ML estimates for real and hypothetical materials (not calculations)

When amorphous W72Mg28 oxynitride with 51% N is calculated with ML-r2SCAN+rVV10 (remark: a learned potential made the glass), the Young's modulus is 106 GPa.
We ran ML-r2SCAN+rVV10 on amorphous Si73B12La8Ge7 oxide (remark: a learned potential made the glass) and found that its Young's modulus is 56 GPa.
When amorphous P2O5/Al2O3-doped SiO2 (5.9 mol% P2O5 and 2.2 mol% Al2O3) is calculated with ML-r2SCAN+rVV10 (remark: a learned potential made the glass), the Young's modulus is 65 GPa.
When amorphous Si80H20 at 3.221 g/cm³ is calculated with ML-r2SCAN+rVV10 (remark: a learned potential made the glass), the Young's modulus is 189 GPa.
When a-Si0.94Hf0.04Zr0.02O1.24N0.51 is calculated with ML-r2SCAN+rVV10 (remark: a learned potential made the glass), the Young's modulus is 115 GPa.
We ran ML-r2SCAN+rVV10 on amorphous B59Mo41 oxynitride with 50% N (remark: a learned potential made the glass) and found that its Young's modulus is 99 GPa.
When Zr65Cu25Si10 amorphous alloy is calculated with ML-r²SCAN (remark: a learned potential made the glass; the modulus is about 15% above a fully relaxed glass's), the Young's modulus is 84 GPa.
We ran ML-r2SCAN+rVV10 on a-S81Ag19 (remark: a learned potential made the glass) and found that its Young's modulus is 21.5 GPa.
We ran ML-r2SCAN+rVV10 on amorphous Si67La25B8 oxynitride with 53% N (remark: a learned potential made the glass) and found that its Young's modulus is 114 GPa.
We ran ML-r2SCAN+rVV10 on a-Si49Te26Se19In6 (remark: a learned potential made the glass) and found that its Young's modulus is 35.1 GPa.
When a-As41Ag30S29 is calculated with ML-r2SCAN+rVV10 (remark: a learned potential made the glass), the Young's modulus is 38.6 GPa.
When amorphous Al43Zn42In15 oxide is calculated with ML-r2SCAN+rVV10 (remark: a learned potential made the glass), the Young's modulus is 112 GPa.
We ran ML-r2SCAN+rVV10 on amorphous Ti17Ga19Se47Te17 (remark: a learned potential made the glass) and found that its Young's modulus is 33.0 GPa.
When a-Fe60P21B19 is calculated with ML-r²SCAN (remark: a learned potential made the glass; the modulus is about 15% above a fully relaxed glass's), the Young's modulus is 171 GPa.
We ran ML-r2SCAN+rVV10 on a-W0.62Ge0.38O1.75N0.58 (remark: a learned potential made the glass) and found that its Young's modulus is 64 GPa.
We ran ML-r2SCAN+rVV10 on amorphous Ni57Ti22La21 oxide (remark: a learned potential made the glass) and found that its Young's modulus is 99 GPa.